Task: estimate the ML-r2SCAN result for Ti₃Zr₅N₈ (space group R-3m, no. 166).
Answer: ħω of the lowest plasmon 3.4 eV

Task: estimate the ML-r2SCAN result for TlPtCa₄ (space group C2/c, no. 15).
Answer: ħω of the lowest plasmon 9.8 eV

Q: What does ML-r2SCAN give for Au₂FeTi₂Zr₂Hf (space group I-4m2, no. 119)?
A: The ħω of the lowest plasmon is 14.1 eV.

Q: What does ML-r2SCAN give for Ir₂V₅Ti (space group P-4m2, no. 115)?
A: The ħω of the lowest plasmon is 11.6 eV.